# A fitted model's guesses for materials that may not exist

crystal & space group & case & functional & remark & result \\
\hline
SrZnF$_4$ & Cmc2$_1$ & - & ML-r²SCAN & - & optical dielectric constant calculated with r2SCAN 2.27 \\
LaScC$_2$ (510) surface & C2/m & - & ML-r²SCAN & - & workfunction 2.65 eV \\
RuAl(110)/MgTiO$_3$(0001) interface & - & - & ML-r2SCAN+rVV10 & this method failed a lab check & ideal work of separation 0.95 J m-2 \\
ordered Sr$_{0.5}$Ca$_{0.5}$CO$_3$ & Pmc2$_1$ & N dopant on an O site ($\mathrm{N_{O}}$) & ML-r2SCAN with HSE06 band edges & further charges may be stable & (0/1−) CTL above the VBM 2.88 eV \\
Na2SnSiO4 & Pc & - & ML-r²SCAN & without LO-TO splitting & highest phonon wavenumber at q = 0 (without LO–TO splitting) 966 cm⁻¹ \\
P63/mmc Re(10-10) on Pbcn MgNb2O6(010) & - & - & ML-r2SCAN+rVV10 with HSE06 band edges & this method failed a lab check & Schottky barrier Φ$_n$ 1.03 eV \\
I-42m Zr3GeO8(001) on C2/m Zn2V2O7(110) & - & - & ML-r2SCAN+rVV10 & this method failed a lab check & ideal work of separation 1.57 J m-2 \\
Zn in Al at 650 K & - & - & ML-r²SCAN & - & intergranular segregation free energy -0.16 eV \\